Estimated by a model fitted to DFT

With ML-predicted HSE06, we obtain for the As_Si-K_i pair in α-quartz SiO2 (remark: shallow levels aren't counted) a CBM-referenced depth of ε(+2/+1) of 4.88 eV.